Machine-learning estimates, not calculations

Crystal	Functional	Remark	W_sep [J/m²]
cubic CoSi(111) covered by hexagonal Tm(0001)	estimated r2SCAN+rVV10	-	4.43
hexagonal MoN(10-11) covered by trigonal Sb2Te(0001)	estimated r2SCAN+rVV10	-	1.51
tetragonal HfH2(101) covered by tetragonal TaP(101)	estimated r2SCAN+rVV10	-	2.92
tetragonal BaO2(001) covered by hexagonal NiSb(10-11)	estimated r2SCAN+rVV10	this method failed a lab check: work of separation	1.25
cubic YbHg(100) covered by hexagonal Ho(10-10)	estimated r2SCAN+rVV10	-	2.51
cubic KCl(100) covered by hexagonal Cd(10-10)	estimated r2SCAN+rVV10	this method failed a lab check: work of separation	0.26
rhombohedral YOF(0001) covered by rock-salt LuN(100)	estimated r2SCAN+rVV10	-	0.92
Pbcn W2C(111) on Pm-3m LaZn(100)	estimated r2SCAN+rVV10	-	3.36
Pm-3m MgPd(110) on I41/amd Sn(110)	estimated r2SCAN+rVV10	-	1.82
β-KBiS2(11-20) covered by tetragonal TaAs(101)	estimated r2SCAN+rVV10	this method failed a lab check: work of separation	0.98
tetragonal KAlF4(001) covered by cubic YN(100)	estimated r2SCAN+rVV10	-	0.39
cubic Co2MnSi(211) covered by D022 NbGa3(101)	estimated r2SCAN+rVV10	-	3.67